Estimated by a model fitted to DFT

I-42m Cu2ZnSiTe4(001) on Imma Zn2SnO4(001) [spinel (100)] by surrogate r²SCAN+rVV10 -> work of separation 0.98 J/m²
ZnSiN2(100) [Pna2_1] on RbN3(100) [I4/mcm] by surrogate r²SCAN+rVV10 -> work of separation 0.84 J/m²
HfS3(001) [P2_1/m] on GaN(11-20) [P6_3mc] by surrogate r²SCAN+rVV10 -> work of separation 0.34 J/m²
I4/mmm TiAl3(001) on Fm-3m Mg2Ge(110) by surrogate r²SCAN+rVV10 (remark: this method failed a lab check: work of separation) -> work of separation 1.96 J/m²
Nb3S4(10-10) [P6_3/m] on MgV2O6(001) [C2/m] by surrogate r²SCAN+rVV10 (remark: this method failed a lab check: work of separation) -> work of separation 1.72 J/m²
Cu3Al(100) [Pmmn] on Ti3InN(111) [Pm-3m] by surrogate r²SCAN+rVV10 -> work of separation 3.23 J/m²
YMg(100) [Pm-3m] on Pd4Se(110) [P-42_1c] by surrogate r²SCAN+rVV10 -> work of separation 4.71 J/m²
I4/mmm MoSi2(110) on Im-3m Nb(110) by surrogate r²SCAN+rVV10 -> work of separation 4.69 J/m²
NbN(10-11) [P-6m2] on AlGaAs2(112) [P-4m2] [zincblende (110)] by surrogate r²SCAN+rVV10 (remark: this method failed a lab check: work of separation) -> work of separation 2.22 J/m²
I4/mmm MoSi2(110) on Fm-3m Na2O(111) by surrogate r²SCAN+rVV10 (remark: this method failed a lab check: work of separation) -> work of separation 0.59 J/m²
Cu3Au(111) on V-ended V3Si(111) (A15 structure) by surrogate r²SCAN+rVV10 (remark: this method has passed no lab check, and failed one on pairs that react) -> work of separation 3.47 J/m²
Hf5Al3N(10-10) [P6_3/mcm] on MgAu(110) [Pm-3m] by surrogate r²SCAN+rVV10 -> work of separation 2.74 J/m²